According to ML-HSE06+D3, AsSF in P2_1/m, No. 11 has an estimated band gap of 3.4 eV.
At the ML-r²SCAN level, an isolated Fe impurity in titanium in Pm-3n, No. 223 shows a heat of solution with respect to the pure elemental solute of 0.2 eV.
According to ML-r²SCAN, the Ni host with Nb solute at T = 550 K has an intergranular segregation free energy of -0.6 eV.
At the ML-GGA-PBEsol level, Ga7Au3La in R-3c, No. 167 shows a bulk elastic modulus of 96 GPa.
According to ML-r²SCAN+rVV10, Ag(100)/Bi2Te3 monolayer has a work per unit area to rigidly separate the interface of 0.8 J m⁻².
According to ML-r²SCAN, NH4HS2O7 (001) in P2_1/c, No. 14 (from the bulk band edges) has a VBM depth below vacuum of 8.2 eV.
According to ML-r²SCAN, calcium magnesium orthosilicate in P6_3mc, No. 186 has a shear modulus μ of 54 GPa.
At the ML-HSE level, Sn3In8Cd4MnP16 in I-4m2, No. 119 shows an estimated band gap of 0.2 eV.
According to ML-r²SCAN, IrCo2Hf3 (101) in Cmmm, No. 65 has a vacuum work function of 3.7 eV.
According to ML-r²SCAN+rVV10 with HSE06 band edges, R-3m CdCl2(0001) on P63/mmc MoTe2(0001) has a valence band offset (CdCl2 relative to MoTe2) of -3.7 eV.
According to ML-r²SCAN, Cu5AuPt2 in I4/mmm, No. 139 has an intraband plasma frequency of 6.2 eV.
According to ML-r²SCAN+rVV10 with HSE06 band edges, Pnma CaTiO3(100) on top of Ia-3 Mg3P2(110) has a valence band offset (CaTiO3 relative to Mg3P2) of -2.8 eV.